# Values estimated by a neural network (not calculations)

Calculations on Zr2WRu5B2 in Pm, #6 with ML-r²SCAN yield an ε″ (interband, 0.75 eV) of 15.
Calculations on Y2Pt9Ge3 in C2/c with ML-r²SCAN yield an ε″ (interband, 0.75 eV) of 46.
Calculations on Cu6Ni40Rh4Au5 in C2/m with ML-r²SCAN yield an ε″ (interband, 0.75 eV) of 64.
With ML-r²SCAN, we obtain for Zn5Rh2Pt in Pbam an ε″ (interband, 0.75 eV) of 43.
Calculations on WRh6Zn5 in Cmmm, #65 with ML-r²SCAN yield an ε″ (interband, 0.75 eV) of 36.
Calculations on TiNbSe2Sn2 in P4mm with ML-r²SCAN yield an ε″ (interband, 0.75 eV) of 19.
With ML-r²SCAN, we obtain for MgSc7TaB4N3O4 in Cmmm, #65 an ε″ (interband, 0.75 eV) of 16.
With ML-r²SCAN, we obtain for HfAgCd2 in Cmcm, #63 an ε″ (interband, 0.75 eV) of 39.
Calculations on MgTa2NbN4 in P2/m, #10 with ML-r²SCAN yield an ε″ (interband, 0.75 eV) of 27.
Calculations on Au12Zn6O in P212121, #19 with ML-r²SCAN yield an ε″ (interband, 0.75 eV) of 76.
With ML-r²SCAN, we obtain for Zr4InZn2 in P4/mbm, #127 an ε″ (interband, 0.75 eV) of 48.
Calculations on WRh5Sn2 in I4/mmm, #139 with ML-r²SCAN yield an ε″ (interband, 0.75 eV) of 39.
With ML-r²SCAN, we obtain for Sr2MgIn7SnPd in P-4m2, #115 an ε″ (interband, 0.75 eV) of 43.
With ML-r²SCAN, we obtain for BaMg5Sn2 in Immm, #71 an ε″ (interband, 0.75 eV) of 22.
Calculations on Te3Pt in Cmmm with ML-r²SCAN yield an ε″ (interband, 0.75 eV) of 60.
With ML-r²SCAN, we obtain for Co2Ge20Sb4Pd3Au6 in P-6, #174 an ε″ (interband, 0.75 eV) of 51.